crystal & functional & remark & tensile modulus [GPa] \\
\hline
amorphous W$_{63}$Ni$_{11}$Si$_{26}$ (at.%) & ML-r²SCAN & a learned potential made the glass; the modulus is about 15% above a fully relaxed glass's & 223 \\
amorphous Co$_{76}$Al$_{24}$ (at.%) & ML-r²SCAN & a learned potential made the glass; the modulus is about 15% above a fully relaxed glass's & 155 \\